Output of a DFT surrogate for real and hypothetical materials

When the Sr-Cu-Mg compound Sr5Cu2Mg5 (C2/m) is calculated with ML-r2SCAN, the ratio of absorption cross-section to particle volume for a small sphere suspended in water at wavelengths of 700 to 1350 nm is 5.1 μm²/μm³.
We ran ML-r2SCAN+rVV10 on Li4GeSb3Te8 (R-3m) and found that its ratio of absorption cross-section to particle volume for a small sphere suspended in water at wavelengths of 700 to 1350 nm is 2.1 μm²/μm³.
When the Ni-Zn compound Ni3Zn (Pmmn) is calculated with ML-r2SCAN, the ratio of absorption cross-section to particle volume for a small sphere suspended in water at wavelengths of 700 to 1350 nm is 3.8 μm²/μm³.
When Cs5Np9Sc6Te10 (Cm) is calculated with ML-r2SCAN+rVV10, the ratio of absorption cross-section to particle volume for a small sphere suspended in water at wavelengths of 700 to 1350 nm is 7.5 μm²/μm³.
We ran ML-r2SCAN on the Ca-La-Au compound Ca3LaAu2 (P2_1/m) and found that its ratio of absorption cross-section to particle volume for a small sphere suspended in water at wavelengths of 700 to 1350 nm is 6.0 μm²/μm³.
We ran ML-r2SCAN on the Mo-Cr-Co-Ir compound MoCrCoIr (Pmmm) and found that its ratio of absorption cross-section to particle volume for a small sphere suspended in water at wavelengths of 700 to 1350 nm is 3.0 μm²/μm³.
We ran ML-r2SCAN on CoAs8Ir6Pd7 (P4_332) and found that its ratio of absorption cross-section to particle volume for a small sphere suspended in water at wavelengths of 700 to 1350 nm is 4.7 μm²/μm³.
When the Ca-In-Ni compound Ca5InNi2 (I4/mcm) is calculated with ML-r2SCAN, the ratio of absorption cross-section to particle volume for a small sphere suspended in water at wavelengths of 700 to 1350 nm is 6.3 μm²/μm³.
When W3B3C (Cmcm) is calculated with ML-r2SCAN, the ratio of absorption cross-section to particle volume for a small sphere suspended in water at wavelengths of 700 to 1350 nm is 3.6 μm²/μm³.
We ran ML-r2SCAN on PtBiZn4 (Cmmm) and found that its ratio of absorption cross-section to particle volume for a small sphere suspended in water at wavelengths of 700 to 1350 nm is 4.3 μm²/μm³.
We ran ML-r2SCAN on scandium copper rhodium carbide (Sc2Cu2Rh4C) (I4/mmm) and found that its ratio of absorption cross-section to particle volume for a small sphere suspended in water at wavelengths of 700 to 1350 nm is 3.6 μm²/μm³.
We ran ML-r2SCAN on Mg3NbPd12 (P4/mmm) and found that its ratio of absorption cross-section to particle volume for a small sphere suspended in water at wavelengths of 700 to 1350 nm is 4.1 μm²/μm³.